Estimates, from a fitted model

For each compound: ML-estimated hardness [GPa]; ML-estimated volume per atom [Å³/atom]
Pbam YMnSi4: 9.8, 15.5
La2NdNbO7: 6.6, 14.6
Mn2.66Rh5O0.2B1.8: 6.5, 12.3
Nb2Ge0.3As0.7C: 5.5, 14.0
EuSmCuTe3: 1.68, 29
Mg17Ga12: 3.51, 19.9
TaTl3O7: 5.6, 13.3
Ni4O: 3.20, 10.4
manganese disilicide: 12.1, 12.2
AlAsS4: 1.85, 24
CoCrErMnPt: 5.3, 16.0
Fe6SiGe3C: 6.1, 11.9
In0.84Ga0.16N: 8.6, 14.7
Rb2Ca3Sb7: 1.74, 34
Nb6ScSn6: 5.2, 20
LuLiGe: 4.89, 19.0
Tb4As3C4: 5.6, 18.4
Sm3Er5O12: 8.1, 14.7
Ru0.03Mo0.97B: 22.9, 10.3
Y3SnC: 6.0, 23
Zn0.04Cu0.96O: 4.84, 10.5
HfTiSb: 4.75, 20
Sm3Tl5: 1.38, 27
LiZn0.8Ga0.2: 1.89, 15.2